{"compound": "Ti3As2Fe", "space_group": "P4/mmm, tetragonal", "method": "ML-r2SCAN meta-GGA", "unscreened plasma energy (minimum over polarisation directions) [eV]": 2.20}
{"compound": "CaAg2GeO4", "space_group": "I222, orthorhombic", "method": "ML-r2SCAN shifted to the HSE06 gap", "static index of refraction (electronic only)": 2.03}
{"compound": "HfAgV", "space_group": "P-6m2, hexagonal", "method": "ML-r2SCAN meta-GGA", "interband imaginary permittivity ε″ at 0.5 eV": 51}
{"compound": "LaCrN3", "space_group": "C2/c, monoclinic", "method": "ML-r2SCAN shifted to the HSE06 gap", "589 nm absorption coefficient due to k-conserving transitions [per μm]": 0.0}
{"compound": "Pd3Ge2Ni", "space_group": "Cmmm", "method": "ML-r2SCAN meta-GGA", "net spin moment [μB/atom]": 0.000}
{"compound": "LaAlO3 (lanthanum aluminate)", "space_group": "Pnma, orthorhombic", "method": "ML-r2SCAN+U shifted to the HSE06 gap", "n (E ∥ c, λ = 589 nm)": 2.03}
{"compound": "ordered YTaMnMo0.5W0.5", "space_group": "Cmme, orthorhombic", "method": "ML-r2SCAN meta-GGA", "interband imaginary permittivity ε″ at 5 eV": 10.2}
{"compound": "YOS", "space_group": "Cmce, orthorhombic", "method": "ML-r2SCAN meta-GGA", "longitudinal elastic wave velocity (v_l) [km s⁻¹]": 6.33}
{"compound": "Li2InSn", "space_group": "Fm-3m", "method": "ML-r2SCAN meta-GGA", "T_lum (film thickness 10 nm) [%]": 18.2}
{"compound": "K2Mg4MoSe2Cl8O8", "space_group": "P21, monoclinic", "method": "ML-r2SCAN + spin-orbit coupling", "α (VB spin splitting) [eV Å]": 0.0837}
{"compound": "CdAlInCl6", "space_group": "P-31c", "method": "ML-r2SCAN + spin-orbit coupling", "magnitude of the valence-band spin splitting [meV]": 0.00}
{"compound": "Pu3CS2", "space_group": "Fddd, orthorhombic", "method": "ML-r2SCAN meta-GGA", "second-order elastic constant C13 [GPa]": 52}
{"compound": "Li(NS3)2Cl", "space_group": "C2/c", "method": "ML-r2SCAN+rVV10 shifted to the HSE06 gap", "E_onset (direct absorption, α = 10/μm) [eV]": 3.40}
{"compound": "Ba3Mg6NbSi3Ge9", "space_group": "I4mm, tetragonal", "method": "ML-r2SCAN meta-GGA", "volume [Å³/atom]": 23.1}
{"compound": "SrZnCd2O4", "space_group": "Immm, orthorhombic", "method": "ML-r2SCAN meta-GGA", "bulk modulus B [GPa]": 126}
{"compound": "MnBiCr2O6", "space_group": "P1, triclinic", "method": "ML-r2SCAN+U", "vibrational Helmholtz energy A_vib at 1000 K [meV/atom]": -209}
{"compound": "Ca7Ag2Au2", "space_group": "Imm2, orthorhombic", "method": "ML-r2SCAN meta-GGA", "second-order elastic constant C33 [GPa]": 49}
{"compound": "NaInO2 (sodium indate)", "space_group": "P3, trigonal", "method": "ML-r2SCAN meta-GGA", "E_coh [eV/atom]": 4.05}
{"compound": "Mg9Mn6Ga3Fe2Sn", "space_group": "Pm, monoclinic", "method": "ML-r2SCAN meta-GGA", "Poisson's ratio (μ)": 0.236}
{"compound": "La2MgPt3P4", "space_group": "P4/nmm, tetragonal", "method": "ML-r2SCAN meta-GGA", "interband imaginary permittivity ε″ at 1 eV": 21.8}
{"compound": "ordered HfSe1.5S0.5", "space_group": "P-3m1, trigonal", "method": "ML-r2SCAN+rVV10 shifted to the HSE06 gap", "n_o(589 nm)": 4.07}
{"compound": "InAl2TiO6", "space_group": "P21, monoclinic", "method": "ML-r2SCAN+U and HSE06", "maximum longitudinal piezoelectric coefficient d_33* [pC/N]": 3.7}
{"compound": "Mg2TeSeS2F10", "space_group": "P-1, triclinic", "method": "ML-HSE06 hybrid DFT", "below-gap reflectance": 0.0585}
{"compound": "SrMn2O5", "space_group": "Pmmn", "system": "at 300 K", "method": "ML-r2SCAN+U", "lattice thermal conductivity κ_L [W/(m·K)]": 14.0}
{"compound": "FeRu4ZrTi2", "space_group": "P4/mmm, tetragonal", "method": "ML-r2SCAN meta-GGA", "Fermi velocity v_F (rms) [×10⁵ m/s]": 6.15}
{"compound": "LiZr3In4", "space_group": "P4/mmm", "method": "ML-r2SCAN+rVV10", "bandgap calculated with spin–orbit coupling (SOC) [eV]": 0.00}
{"compound": "HfFeCu5As3", "space_group": "C2, monoclinic", "method": "ML-r2SCAN meta-GGA", "vibrational Helmholtz energy A_vib at 1000 K [meV/atom]": -425}
{"compound": "ordered YRh2Ge1.5Si0.5", "space_group": "R3m, rhombohedral", "method": "ML-r2SCAN meta-GGA", "lowest plasmon energy [eV]": 17.3}
{"compound": "monoclinic strontium metaniobate", "system": "titanium on the niobium site (Ti_Nb), optimal growth conditions for forming the defect", "method": "ML-r2SCAN with HSE06 band edges", "remark": "further charges may be stable", "E_f(q = +2, E_F = E_VBM) [eV]": -1.29}
{"compound": "Mo2RhIr", "space_group": "P4/mmm, tetragonal", "method": "ML-r2SCAN meta-GGA", "reflectance at 633 nm [%]": 65.0}
{"compound": "Sr2ZnPtN", "space_group": "P4/mmm", "method": "ML-r2SCAN meta-GGA", "interband imaginary permittivity ε″ at 1 eV": 7.0}
{"compound": "CuIrS4", "space_group": "P21/c, monoclinic", "method": "ML-r2SCAN meta-GGA", "second-order elastic constant C66 [GPa]": 68.1}